Machine-learning estimates, not calculations

- C (Fd-3m), Cu_i, q = -1, diamond-cubic: ML-predicted r2SCAN migration energy 1.9 eV
- zirconium nitride (ZrN) (Fm-3m, #225), N-vacancy-assisted migration of N-site vanadium, rock-salt: estimated r2SCAN migration barrier 3.72 eV
- LaAlO3, Ga_i with charge +1, rhombohedral: surrogate r2SCAN long-range migration barrier 1.08 eV
- AlAs (F-43m), Zn_i, q = 0, zinc-blende: ML-predicted r2SCAN hopping barrier for long-range diffusion 0.89 eV
- Sc2O3, interstitially diffusing Ta, q = +2, bixbyite: ML-estimated r2SCAN migration enthalpy 2.27 eV
- ZrO2 (P21/c), -6 state of Zn on the Zr site paired with a Zr vacancy, monoclinic: surrogate r2SCAN migration enthalpy 2.07 eV
- CdTe (F-43m), vacancy-mediated Ti diffusion, zinc-blende, on Cd's site, paired with a vacancy of Cd, charge 0: ML-predicted r2SCAN diffusion barrier 1.29 eV
- WSe2 (P63/mmc), Bi in interstitial configuration carrying total charge -1, bulk 2H: ML-predicted r2SCAN migration barrier 1.34 eV
- TiSi2 (Fddd), Sn_Si bound to a nearest-neighbour Si vacancy, C54: surrogate r2SCAN migration barrier 1.16 eV
- TiO2 (P42/mnm), interstitial W diffusion, rutile, charge +2: surrogate HSE06 hopping barrier for long-range diffusion 1.66 eV
- SrTiO3, diffusing F interstitials [-1], tetragonal: estimated r2SCAN kinetic barrier to long-range diffusion 1.11 eV
- La2O3, Ta(i)(+4), hexagonal: ML-predicted r2SCAN diffusion barrier 1.87 eV
- silicon, Hf_Si-V_Si pair, q = +1: ML-r2SCAN rate-limiting migration barrier 2.32 eV
- SiO2 (P3221), Ge migration by the interstitial mechanism, α-quartz, charge +4: estimated r2SCAN rate-limiting migration barrier 0.68 eV
- rhombohedral YOF, Mn_i carrying total charge +3: ML-r2SCAN kinetic barrier to long-range diffusion 1.95 eV
- HfO2 (Pca21), Cr in interstitial configuration, q = +2, polar orthorhombic: ML-estimated r2SCAN migration barrier 2.65 eV